Surrogate-model predictions

TiB (001)/HgPo (100) interface
functional: surrogate r2SCAN+rVV10
work of separation: 2.76 J/m²

ScRh3 (100)/SrSe (100) interface
functional: surrogate r2SCAN+rVV10
remark: this method failed a lab check: work of separation
work of separation: 1.51 J/m²

Fm-3m LaMg3(110) on R-3c Al2O3(01-12)
functional: surrogate r2SCAN+rVV10
remark: this method failed a lab check: work of separation
work of separation: 1.3 J/m²

MgF2 (110)/InBr (110) interface
functional: surrogate r2SCAN+rVV10
work of separation: 0.62 J/m²

Fm-3m PaAs(100) on I4/mcm Hf2Si(001)
functional: surrogate r2SCAN+rVV10
work of separation: 2.99 J/m²

CuPd (110)/rutile-structured RuO2 (101)
functional: surrogate r2SCAN+rVV10
remark: this method has passed no lab check, and failed one on pairs that react
work of separation: 1.9 J/m²

Pm-3m Ba3SnO(100) on Pm-3m YMg(110)
functional: surrogate r2SCAN+rVV10
work of separation: 1.41 J/m²

Fe (110)/Mg3Sb2 (0001) interface
functional: surrogate r2SCAN+rVV10
remark: this method failed a lab check: work of separation
work of separation: 1.84 J/m²

Cmcm NbB(001) on P63/mmc AuSn(10-10)
functional: surrogate r2SCAN+rVV10
work of separation: 2.51 J/m²

Cu (100)/InTaO4 (010) interface
functional: surrogate r2SCAN+rVV10
remark: this method failed a lab check: work of separation
work of separation: 1.41 J/m²

TiSi (210)/K2PtCl6 (100) interface
functional: surrogate r2SCAN+rVV10
remark: this method failed a lab check: work of separation
work of separation: 0.5 J/m²

AgLaOS (102)/KCl (100) interface
functional: surrogate r2SCAN+rVV10
work of separation: 0.39 J/m²

Ti5Si3 (0001)/Rb2PbCl6 (111) interface
functional: surrogate r2SCAN+rVV10
remark: this method failed a lab check: work of separation
work of separation: 2.86 J/m²

Fe3Al (110)/NdB6 (111) interface
functional: surrogate r2SCAN+rVV10
work of separation: 2.71 J/m²

Pb (110)/Ca2Ge (100) interface
functional: surrogate r2SCAN+rVV10
remark: this method failed a lab check: work of separation
work of separation: 1.21 J/m²

Pd3S (001)/Ag3AsSe3 (11-20) interface
functional: surrogate r2SCAN+rVV10
remark: this method failed a lab check: work of separation
work of separation: 1.74 J/m²

Mo2B (211)/FeRh (100) interface
functional: surrogate r2SCAN+rVV10
work of separation: 4.69 J/m²

MoN (10-11)/ZnAs (010) interface
functional: surrogate r2SCAN+rVV10
remark: this method failed a lab check: work of separation
work of separation: 2.03 J/m²

C2/m NbAs2(20-1) on P63/mmc MoTe2(0001)
functional: surrogate r2SCAN+rVV10
remark: this method failed a lab check: work of separation
work of separation: 0.51 J/m²

Pm-3m VIr3(111) on Immm Nb3B4(001)
functional: surrogate r2SCAN+rVV10
work of separation: 5.03 J/m²

Pm-3m VIr3(100) on Fm-3m Cu(111)
functional: surrogate r2SCAN+rVV10
work of separation: 4.36 J/m²

MnPd (110)/tetragonal ZrO2 (101) interface
functional: surrogate r2SCAN+rVV10
remark: this method failed a lab check: work of separation
work of separation: 1.32 J/m²

I4/m Nb5Se4(110) on Fm-3m ScS(100)
functional: surrogate r2SCAN+rVV10
work of separation: 0.67 J/m²

MoP2 (010)/CrB (111) interface
functional: surrogate r2SCAN+rVV10
work of separation: 2.3 J/m²